{"formula": "cubic Si₃Te", "sg": "Pm3̄n, No. 223", "xc": "ML-DFT-r2SCAN", "remark": "without LO-TO splitting", "highest optical phonon frequency at Γ [1/cm]": 464}